# Output of a DFT surrogate

* RhTe (10-11) deposited on GeS (100): ML-r2SCAN+rVV10 (remark: this method failed a lab check) W_sep 0.67 J m-2